The iron–molybdenum anti-site defect pair in beta-Fe2Mo3O12 (charge: 0) was studied in ML-r2SCAN meta-GGA, where its energy required to interchange two atoms on nearby lattice sites equals 3.71 eV.
Within ML-r2SCAN meta-GGA, Cu2Ga2Se3S in Cm (at 300 kelvin) is found to have a lattice contribution to thermal conductivity in the isotopically pure limit of 7.4 W m-1 K-1.
Within ML-HSE06 hybrid DFT, SrFe(SiO3)2 in C2 is found to have an estimated E_gap of 3.51 eV.
Within ML-r2SCAN meta-GGA, Dy3MnGaS7 in Aea2 is found to have a me* of 2.61 mₑ.
Within ML-r2SCAN meta-GGA, a neutral N vacancy in K3ReN3 in P21/c (N-rich) is found to have an E_f of 2.78 eV.
glassy La2O3-MgO-SiO2 (22.4 mol% MgO and 17.6 mol% SiO2, balance La2O3) was studied in ML-r2SCAN meta-GGA (remark: a learned potential made the glass), where its estimated bandgap energy with band tails included equals 3.90 eV.
Ti11MnO4 in P63/mmc was studied in ML-r2SCAN meta-GGA, where its rigidity modulus equals 97 GPa.
the In0.25Al0.5625Ga0.1875Sb/GaSb interface grown on InP0.5Sb0.5(110) was studied in ML-HSE06 with spin–orbit coupling (remark: this method failed a lab check), where its CBO (second layer − the first layer) equals -0.55 eV.
a Ti0.9Lu0.1O1.95/Ge gate stack was studied in ML-r2SCAN with hybrid band edges (remark: a learned potential made the glass; this method failed a lab check), where its conduction band offset (insulator relative to the semiconductor) equals 1.19 eV.
Within ML-r2SCAN with HSE06 band edges, Bi_{Sb} in SrSb2O4 in P42/mbc (at the chemical potential limit most favorable to the defect) (remark: further charges may be stable) is found to have a defect formation enthalpy with the Fermi energy at midgap of 0.42 eV.
NaSrCrCu2Se4 in P-3m1 was studied in ML-HSE06 hybrid DFT, where its estimated E_gap equals 0.43 eV.
YBi3Te6 in P21/m was studied in ML-r2SCAN meta-GGA, where its estimated E_gap equals 0.82 eV.